Predictions of a model fitted to DFT (not calculations):

At the ML-r²SCAN level, tetragonal Cr₂PdAl₅ intermetallic [P4/nmm] shows a shear elastic modulus of 77 GPa.
At the ML-r²SCAN level, monoclinic LiCdSiO₃(OH) [P2₁] shows a shear elastic modulus of 34.7 GPa.